Learned estimates of DFT results for real and hypothetical materials (not simulated directly).

Within ML-r2SCAN+rVV10, CsPbBr₃(010) (Pnma) on top of CdS(112̄0) (P6₃mc) (remark: this method failed a lab check) is found to have a work of separation per unit area of 0.49 J/m². Within ML-r2SCAN+rVV10 with HSE06 band edges, Se vacancy in WSeS (P-6m2) (in the growth that favours it most) (remark: further charges may be stable) is found to have a formation energy (EF = Eg/2) of 1.80 eV. Within ML-HSE06 hybrid DFT, cubic CrK₃O₄F (P4̄3m) is found to have an estimated Eg of 4.45 eV. Aluminum diffusion via vacancies in monoclinic Al₇NaSiO₁₃ (Cm) (ion charge: 3, path: the easiest) was studied in ML-r2SCAN+U on a learned potential's paths, where its Em equals 1.65 eV. rhombohedral WNa₃O₃F₃ (R3) was studied in ML-r2SCAN meta-GGA, where its ΔHf equals -2.73 eV per atom. Within ML-r2SCAN with HSE06's shift, amorphous Bi72Zr28 oxide (remark: a learned potential made the glass; this method failed a lab check) is found to have an estimated Tauc gap energy ET of 3.25 eV. The point defect Cl_{O} in tetragonal BaMo₄O₁₆P₂ (I4̄2m) was studied in ML-r2SCAN with HSE06 band edges (remark: further charges may be stable), where its charge-state transition level (0/-) referenced to the VBM equals 2.28 eV. Within ML-r2SCAN meta-GGA, ZrTi2AuC (P4/mmm) is found to have a G-modulus of 107 GPa. Within ML-r2SCAN meta-GGA, cubic RhMoTa₂ (Fm3̄m) is found to have a G-modulus of 92 GPa. single-layer WSi₂N₄ on a Nb₂CS₂ electrode was studied in ML-r2SCAN+rVV10, where its rigid work of separation equals 0.34 J/m². Within ML-r2SCAN on a learned potential's paths, gallium diffusion via vacancies in triclinic Fe₂Ga₃Ti₂Th₂Hf₃ (P1) (path: the easiest) is found to have an Em of 1.59 eV. Within ML-r2SCAN+rVV10 with HSE06 band edges, P63/mmc MoSe2(0001) on Fm-3m CaO(100), fit 2 is found to have a valence-band edge of MoSe₂ above that of CaO of 0.23 eV. Within ML-r2SCAN+U+rVV10, TlCaMnCl5 (C2/c) is found to have an electron effective mass of 1.97 mₑ. Within ML-r2SCAN meta-GGA, SnGaInHfOx glass (Sn:Ga:In:Hf = 33:32:22:13) (remark: a learned potential made the glass) is found to have a static dielectric constant of 14.7. hexagonal SnGa₁₁In₂Mg₂Ca₂₈ (P6/mmm) was studied in ML-r2SCAN meta-GGA, where its ΔHf equals -0.40 eV per atom. a (201̄)-oriented monoclinic W₆Rh₁₉Fe₂La₂ surface (C2/m) was studied in ML-r2SCAN+rVV10, where its E_surf equals 2.52 J/m². an YGa₂ contact to β-Ga₂O₃(2̄01) was studied in ML-r2SCAN with HSE06 band edges (remark: this method failed a lab check), where its n-type barrier height equals -0.22 eV. monoclinic Ca₂O₃H₃Br (C2) was studied in ML-r2SCAN+U and HSE06, where its static dielectric constant equals 8.0. Ge–Sb–Se–S glass (15 at.% Ge, 14 at.% Sb, 39 at.% Se and 32 at.% S) was studied in ML-r2SCAN+D3 (remark: a learned potential made the glass), where its estimated band gap excluding tail states equals 1.86 eV. Within ML-r2SCAN meta-GGA, a (101̄)-oriented triclinic Re₄BiS₈Br₂ surface (P1̄) is found to have an E_surf of 0.30 J/m². Within ML-r2SCAN meta-GGA, crystalline Mo3W on amorphous HfO2 (remark: a learned potential made the glass; this method failed a lab check) is found to have an effective work function (EWF) of 3.93 eV. silicon hafnium oxide glass (Si₀.₉₆Hf₀.₀₄O₂) was studied in ML-r2SCAN with HSE06's shift (remark: a learned potential made the glass; this method failed a lab check), where its estimated Tauc gap energy ET equals 7.22 eV. Within ML-r2SCAN+rVV10, a (0001)-oriented trigonal MoSeS surface (P3̄m1) (from the bulk band edges) is found to have an E_vac − E_VBM of 5.28 eV. Within ML-r2SCAN meta-GGA, rhombohedral Ti₁₆C₅N₃ (R3̄m) is found to have an estimated Eg of 0.00 eV. Na₂Te(111) (Fm3̄m) on top of CuGaS₂(101) (I4̄2d), fit 2 was studied in ML-r2SCAN+rVV10 (remark: this method failed a lab check), where its work of separation per unit area equals 0.47 J/m². Within ML-r2SCAN meta-GGA, tetragonal In₂CuBa (I4/mmm) is found to have a resistivity ρ at 300 K of 38.2 uOhm cm. Within ML-r2SCAN meta-GGA, monoclinic Ag₇Te₂S₂ (C2/m) is found to have a resistivity ρ at 300 K of 91 uOhm cm. Within ML-r2SCAN meta-GGA, GdSb2O4I (I-42m) is found to have an electron effective mass of 0.32 mₑ. The (101) surface of KAsS2 (C2/c) was studied in an ML model of the study of adsorption in HSE06 (starting from r2SCAN's structures), where its adsorption energy E_ads of C at the HSE06 level equals 4.74 eV. single-layer Bi₂Se₃ on a Td-WTe₂ electrode was studied in ML-r2SCAN+rVV10, where its rigid work of separation equals 0.25 J/m². cubic perovskite SrRbF₃ (at a temperature of 300 K) was studied in ML-r2SCAN+U, where its lattice contribution to thermal conductivity in the isotopically pure limit equals 1.21 W/m·K. Within an ML model of a dielectric-dependent hybrid+SOC, β-Al₁.₂₅In₀.₅Ga₀.₂₅O₃/β-Al₀.₂₅In₀.₂₅Ga₁.₅O₃ (substrate: β-Al₁.₅In₀.₅O₃(001)) (remark: this method failed a lab check) is found to have a valence-band edge of β-Al₁.₂₅In₀.₅Ga₀.₂₅O₃ above that of β-Al₀.₂₅In₀.₂₅Ga₁.₅O₃ of -0.15 eV.